Properties predicted by machine learning for possibly hypothetical materials.

ML-r²SCAN gives the (211) surface of Mg4Cr6PtAs6 (Im-3m) a surface energy of 1.00 J/m².